Estimates only: a machine-learned model predicted what each named method would give, and no value below is a calculation or measurement. Some random noise has been added.

For the segregation energy (negative when the best interface site is more stable than a site inside the semiconductor) of the Sc interstitial at the plane of contact between Ir and Si(001) (remark: an idealized interface), surrogate r2SCAN yields -3.8 eV.
The table lists the surrogate r2SCAN dopant segregation energy (best interface site relative to the semiconductor interior, negative if the interface is preferred) for an interface between ScNi2Ga and Si(111) containing Fe at an interstitial site (remark: an idealized interface) as about -2.7 eV.
Next is the SrSi/SiGe(110) interface with a single Zr interstitial (remark: an idealized interface), where surrogate r2SCAN puts the segregation energy (minimum dopant energy over interface sites minus its energy within the semiconductor) at -2.05 eV.
In this work, the interfacial segregation energy (energy at the preferred interface site, taking the semiconductor interior as zero) for an interstitial Co atom at the junction of Hf and Ge(110) (remark: an idealized interface) at the surrogate r2SCAN level is -2.5 eV.
As for Mg at a site normally held by Si at the buried interface of YPb2-covered Si(001) (remark: an idealized interface), the interface segregation energy (lowest-energy interface site minus semiconductor bulk site) with surrogate r2SCAN comes out at -2.4 eV.
Applied to the S interstitial located at the Si(111)/Rh2Si boundary (remark: an idealized interface), surrogate r2SCAN gives the interfacial dopant segregation energy as -0.69 eV.
Using surrogate r2SCAN, we find that the interface segregation energy (lowest-energy interface site minus semiconductor bulk site) for B at an interstitial site where CoAl (CsCl type) meets Si(001) (remark: an idealized interface) is about -3.9 eV.
In this work, the interface segregation energy for the Mn_i defect at the interface of Si(110) with an overlayer of LaGa2 (remark: an idealized interface) at the surrogate r2SCAN level is about -2.3 eV.
For the Sc3In/Si(110) interface with interstitial Zr (remark: an idealized interface), the interfacial segregation energy (energy at the preferred interface site, taking the semiconductor interior as zero) expected from surrogate r2SCAN is about -2.3 eV.
Based on surrogate r2SCAN, the interface segregation energy (lowest-energy interface site minus semiconductor bulk site) for one In atom in place of a host Ge atom at the plane of contact between VIr3 and Ge(001) (remark: an idealized interface) is estimated at about -1.4 eV.
For the segregation energy per atom (most stable interface position minus a position inside the semiconductor) for a substitutional Ge atom at the boundary between Si(111) and a film of V4As3 (relaxed from COD 1527137) (remark: an idealized interface), the surrogate r2SCAN value is 0.4 eV.
Based on surrogate r2SCAN, the dopant segregation energy (best interface site relative to the semiconductor interior, negative if the interface is preferred) for the B interstitial at the boundary between Ge(001) and a film of Y (remark: an idealized interface) is estimated at -3.3 eV.
With exchange and correlation described by surrogate r2SCAN, the segregation energy (minimum dopant energy over interface sites minus its energy within the semiconductor) for the Co interstitial at the boundary between Si(111) and a film of Ti2In5 (remark: an idealized interface) is -1.6 eV.
The value we adopt for the surrogate r2SCAN segregation energy (minimum dopant energy over interface sites minus its energy within the semiconductor) of a single Hf interstitial at the buried interface of Pt (fcc)-covered Si(001) (remark: an idealized interface) is -4.7 eV.
The surrogate r2SCAN value of the energy of segregation (dopant at the optimal interface site minus dopant in the semiconductor) for an extra B atom between lattice sites at the Si(111) face beneath a layer of VIr (remark: an idealized interface) is about -2.2 eV.
The surrogate r2SCAN result for the segregation energy of the TiAl3 (D022)/Si(111) interface with one Na atom in an interstitial position (remark: an idealized interface) is about -2.2 eV.
According to surrogate r2SCAN, the energy of segregation (dopant at the optimal interface site minus dopant in the semiconductor) for an extra Au atom between lattice sites sitting between the CoSi2 film and the Ge(001) surface (remark: an idealized interface) equals -2.64 eV.
Method: surrogate r2SCAN; property: segregation energy (minimum dopant energy over interface sites minus its energy within the semiconductor); structure: an interface between PtGe2 and Si(110) containing a single Ge atom replacing Si (remark: an idealized interface); value: -0.15 eV.
